# A fitted model's guesses for real and hypothetical materials

Task: estimate the ML-r2SCAN result for tetragonal La₅AsSe₄ [I4/m].
Answer: predicted band gap 0.00 eV

Q: What does ML-r2SCAN give for CsAgIn2Te4 [P3121]?
A: The predicted band gap is 1.11 eV.